Learned estimates of DFT results (not first-principles results):

Calculations on Cs2TeI4Ni2 (I4/mmm) with ML-r2SCAN+rVV10 yield a hole mass of 1.0 m_e. Calculations on RbCd4P3 (P4/mmm) with ML-r2SCAN+rVV10 yield a hole mass of 0.6 m_e. With ML-r2SCAN+U, we obtain for Sr2Sn(OH)6 (P21/c) a hole mass of 5 m_e. With ML-DFT (r2SCAN), we obtain for Fr2NaScF6 (Fm-3m) a hole mass of 9 m_e.